Estimates for ideal, clean interfaces

| Compound | Theory | Remark | Work of separation [J/m²] |
|---|---|---|---|
| Pd(111) on LaGaO3(010) (orthorhombic perovskite structure) | estimated r²SCAN+rVV10 | this method failed a lab check: a work of adhesion's change between two substrates | 1.95 |
| diiron boride (001)/hafnium monosilicide (001) stack | estimated r²SCAN+rVV10 | - | 3.82 |
| ditungsten carbide (010)/dititanium oxide (01$\bar{1}$1) stack | estimated r²SCAN+rVV10 | - | 4.31 |
| hafnium nitride (100)/RbNdS$_{2}$ (10$\bar{1}$4) stack | estimated r²SCAN+rVV10 | this method failed a lab check: work of separation | 0.78 |
| YRh$_{2}$ (100)/Si$_{3}$Ge (110) [diamond structure (100)] stack | estimated r²SCAN+rVV10 | this method failed a lab check: work of separation | 4.41 |
| copper (110)/KHoS$_{2}$ (0001) stack | estimated r²SCAN+rVV10 | this method failed a lab check: work of separation | 0.37 |
| Ti$_{3}$AlC (100)/barium metaplumbate (001) stack | estimated r²SCAN+rVV10 | this method failed a lab check: work of separation | 5.2 |
| P63/mmc Be(10-10) on P6/mmm ZrB2(0001) | estimated r²SCAN+rVV10 | - | 4.08 |
| silver (110)/strontium nitride bromide (10$\bar{1}$4) stack | estimated r²SCAN+rVV10 | this method failed a lab check: work of separation | 1.09 |
| LaCuO$_{3}$ (01$\bar{1}$2)/magnesium antimonide (0001) stack | estimated r²SCAN+rVV10 | this method failed a lab check: work of separation | 3.81 |
| Fm-3m LaMg3(110) on Pnma La2TiO5(001) | estimated r²SCAN+rVV10 | this method failed a lab check: work of separation | 1.41 |
| rhodium (111)/indium bismuthide (001) stack | estimated r²SCAN+rVV10 | - | 2.33 |
| Fd-3m ZrMo2(111) on Fd-3m LaRu2(111) | estimated r²SCAN+rVV10 | - | 4.86 |
| Ca$_{4}$As$_{2}$O (001)/gallium antimonide (110) stack | estimated r²SCAN+rVV10 | - | 0.46 |
| Pm-3m Ti3InN(100) on Pm-3m VTc(110) | estimated r²SCAN+rVV10 | - | 4.13 |
| Mo$_{2}$GaC (0001)/neodymium scandate (100) stack | estimated r²SCAN+rVV10 | this method failed a lab check: work of separation | 2.27 |